crystal & space group & theory & CBM effective mass [mₑ] \\
\hline
NpGaAcO6 & P312 & ML-r2SCAN+U & 15.0 \\
Pb12H22N6O10 & P-1 & ML-r2SCAN+rVV10 & 0.57 \\
Sn6As7P & C2 & ML-r2SCAN+rVV10 & 0.089 \\
CoSb2F8 & C2/m & ML-r2SCAN+U+rVV10 & 2.61 \\
In2Sr3O5Cl2 & I4/mmm & ML-r2SCAN+rVV10 & 0.36 \\
C22H16N2O14 & P-1 & ML-r2SCAN+rVV10 & 5.9 \\
As2H8Sn5 & P-31m & ML-r2SCAN+rVV10 & 0.34 \\
Cs5Ba2Al2V2Se11 & P21/c & ML-r2SCAN & 16.1 \\
MgCdGa4S8 & P-4 & ML-r2SCAN+rVV10 & 0.28 \\
SnLi6Te5 & Cmm2 & ML-r2SCAN+rVV10 & 0.48 \\
Al3Y6LiS14 & P3 & ML-r2SCAN & 1.56 \\
cobalt hydrogencyanamide & Pnnm & ML-r2SCAN & 3.5 \\